Estimates, from a fitted model

ML-estimated static dielectric constant:
MgMoSe4: 11.1
AuI3: 8.3
TaCr(PbO3)2: 121
LaBa2TaO6: 39.7
Nd3AuO6: 16.6
Zn0.2Cd0.8SiP2: 11.6
SnC: 12.7
Ga(PO3)3: 4.97
Ca3PrSb3O12: 15.1
Pr2Ta2O7Cl2: 22.3
TaH5 [Cmc2_1]: 11.1
GeO: 14.2
Sr5Ta2Sb2O15 [P-3m1]: 23.2
CuNiO2: 10.6
Ga4CO4 [Cmc21]: 7.8
Tb2Ti2SiO9: 20.8
Gd2PbCo0.97Fe0.03O6: 17.6
Ba5Hf2S9: 23.5
CoSWO6: 9.7
EuAsTiO6: 19.2
O6ScTaTi: 39.5
In2RuFeO6 [P2_1/c]: 18.0
K2Mo3SO13: 10.2
La0.63Pr0.07Y0.25Eu0.05AlO3: 23.5